Estimates for ideal, clean interfaces

| Crystal | Method | Remark | Work of separation [J/m²] |
|---|---|---|---|
| WSi2(110) [I4/mmm]/ZrMo2(111) [Fd-3m] stack | surrogate r2SCAN+rVV10 | - | 5.01 |
| HfRu(110) [Pm-3m]/LaTaO4(100) [P2_1/c] stack | surrogate r2SCAN+rVV10 | this method failed a lab check: work of separation | 1.45 |
| ZrRu(110) [Pm-3m]/Hf3Al3C5(0001) [P6_3/mmc] stack | surrogate r2SCAN+rVV10 | - | 3.44 |
| CsPbBr3(010) [Pnma]/KHoS2(10-14) [R-3m] stack | surrogate r2SCAN+rVV10 | - | 0.65 |